Calculated results with some random noise added

## monoclinic HfO2, substitutional Sc on the Hf site and F at a site normally held by O side by side
approximate HSE06 results
equilibrium binding energy at mid-gap: 0.35 eV

## bixbyite In2O3, F_O-H_i complex
approximate HSE06 results
charge-neutral pair binding energy: -0.35 eV

## cubic Sc2O3, Mg_Sc-V_Sc complex
approximate HSE06 results
remark: Mg_Sc–v_Sc(+1) can rearrange into a lower defect; the host may rearrange around Mg_Sc–v_Sc(+1); the host may rearrange around v_Sc(+1)
binding energy of the complex formed via Mg_Sc(0) + v_Sc(+1) → Mg_Sc–v_Sc(+1): 1.04 eV

## α-Al2O3, F_O-V_Al complex
approximate HSE06 results
remark: v_Al can rearrange into a lower defect
binding energy when E_F lies at mid-gap: 1.6 eV

## crystalline InGaZnO4, with Ga and Zn ordered in rows, Ga replacing a Zn atom beside Al substituting for Zn
approximate HSE06 results
charge-neutral pair binding energy: -0.39 eV

## SiGe, ordered as zinc blende (the real alloy is random), complex of an As_Si substitution and a vacant Si site
approximate HSE06 results
remark: As_Si–v_Si(-1) can rearrange into a lower defect
stabilization energy of the pair in As_Si(+1) + v_Si(-2) → As_Si–v_Si(-1): 0.82 eV

## bixbyite Y2O3, complex of Ca replacing an Y atom and Zr on the Y site
approximate HSE06 results
pair binding energy at total charge -1: -0.03 eV

## wurtzite GaN, substitutional arsenic on the nitrogen sublattice next to tin substituting for gallium
approximate HSE06 results
binding energy with pair and constituents neutral: 0 eV

## 4H-SiC, Ti substituting for Si beside P substituting for Si
approximate HSE06 results
association energy for P_Si(+1) + Ti_Si(0) → P_Si–Ti_Si(+1): -0.33 eV

## bulk hexagonal BN, complex of a single B vacancy and N substituting for B at nearest-neighbour separation
approximate HSE06 results
remark: v_B can rearrange into a lower defect
fixed-charge binding energy (q = -1): 1.08 eV

## silicon, Pt in place of one Si atom paired with Sn in place of one Si atom
approximate HSE06 results
complex binding energy, Pt_Si(0) + Sn_Si(0) → Pt_Si–Sn_Si(0): 0.47 eV

## hexagonal La2O3, oxygen atom at an interstitial site beside an yttrium atom occupying a lanthanum site
approximate HSE06 results
remark: the host may rearrange around O_i(+2)
binding energy of the complex formed via Y_La(0) + O_i(+2) → Y_La–O_i(+2): 0.45 eV

## zinc-blende GaAs, complex of one Sn atom in place of a host Ga atom and substitutional Se on the As site at nearest-neighbour separation
approximate HSE06 results
association energy for Se_As(+1) + Sn_Ga(+1) + 2 e⁻ → Se_As–Sn_Ga(0): -0.13 eV

## Hf0.5Zr0.5O2 in hafnia's polar orthorhombic form, with Hf and Zr in alternate (001) planes, nearest-neighbor pair of F in place of one O atom and Al in place of one Hf atom
approximate HSE06 results
binding energy (positive if they attract) (Al_Hf(-1) + F_O(-1) → Al_Hf–F_O(-2)): 0.2 eV

## sinoite (Si2N2O), P on Si's site next to interstitial H
approximate HSE06 results
binding energy (positive if they attract) (P_Si(+1) + H_i(-1) → P_Si–H_i(0)): 1.52 eV

## monoclinic ZrO2 [P21/c], nearest-neighbour pair of Mg substituting for Zr and substitutional Mg on the Zr site
approximate HSE06 results
remark: the host may rearrange around Mg_Zr–Mg_Zr(-1)
energy gain upon Mg_Zr(-1) + Mg_Zr(0) → Mg_Zr–Mg_Zr(-1): 1.08 eV

## beta-Ga2O3 [C2/m], Al on Ga's site next to Zn on Ga's site
approximate HSE06 results
stabilization energy of the pair in Al_Ga(0) + Zn_Ga(+1) → Al_Ga–Zn_Ga(+1): 0.4 eV

## wurtzite ZnO [P63mc], silicon atom occupying a zinc site paired with silicon in place of one zinc atom
approximate HSE06 results
remark: Si_Zn–Si_Zn(+4) may not be converged
association energy for Si_Zn(+2) + Si_Zn(+2) → Si_Zn–Si_Zn(+4): -1.98 eV

## cubic CaF2, complex of O on the F sublattice and a vacant F site at nearest-neighbour separation
approximate HSE06 results
remark: the host may rearrange around O_F–v_F(+2); the host may rearrange around O_F(+1)
binding energy (positive if they attract) (O_F(+1) + v_F(+1) → O_F–v_F(+2)): 0.1 eV

## α-quartz SiO2 [P3221], carbon in place of one oxygen atom paired with a vacancy on the oxygen site
approximate HSE06 results
remark: C_O–v_O(-2) has rearranged away from the named sites
complex binding energy for total charge -2: 1.14 eV

## diamond-cubic Ge, P occupying one Ge site directly beside interstitial H
approximate HSE06 results
binding energy (positive if they attract) (P_Ge(+1) + H_i(-1) → P_Ge–H_i(0)): 0.92 eV

## anatase TiO2, F_O-Mg_Ti pair
approximate HSE06 results
remark: the host may rearrange around F_O–Mg_Ti(+1)
binding energy (attraction positive) for F_O(+1) + Mg_Ti(0) → F_O–Mg_Ti(+1): 0.13 eV

## 2H-MoS2 [P63/mmc], F_S-V_Mo complex
approximate HSE06 results
binding energy in the neutral charge state: 1.89 eV

## antiferrodistortive SrTiO3, nearest-neighbour pair of substitutional Mg on the Ti site and interstitial H
approximate HSE06 results
remark: sensitive to the host's soft mode; the perfect host can distort, which the reference lacks; the host may rearrange around Mg_Ti(0)
binding energy (positive if they attract) (between neutral defects): 2.78 eV

## C [Fd-3m], nearest-neighbor pair of tin substituting for carbon and boron on the carbon site
approximate HSE06 results
charge-conserving binding energy for B_C(-1) + Sn_C(0) + 2 h⁺ → B_C–Sn_C(+1): 2.54 eV

## rhombohedral LaAlO3, single La vacancy adjacent to a vacancy left by a missing O atom
approximate HSE06 results
energy released by the reaction v_La(-1) + v_O(+2) → v_La–v_O(+1): 0.42 eV

## 2H-WSe2 [P63/mmc], V_W vacancy beside P at a Se site
approximate HSE06 results
remark: P_Se–v_W can rearrange into a lower defect
binding energy (positive if they attract) (P_Se(-1) + v_W(0) → P_Se–v_W(-1)): 0.42 eV

## CuAu-type InGaAs2, Sn_In-Sn_In complex, an ordered alloy
approximate HSE06 results
remark: Sn_In–Sn_In(+2) can rearrange into a lower defect
binding energy (positive if they attract) (between neutral defects): -0.08 eV

## 2H-AlN, Mg at a site normally held by Al and Mg occupying one Al site side by side
approximate HSE06 results
binding energy associated with Mg_Al(0) + Mg_Al(0) + h⁺ → Mg_Al–Mg_Al(+1): -0.17 eV

## rock-salt MgO, vacancy on the Mg site beside substitutional Li on the Mg sublattice
approximate HSE06 results
binding energy (Fermi level at mid-gap): -1.11 eV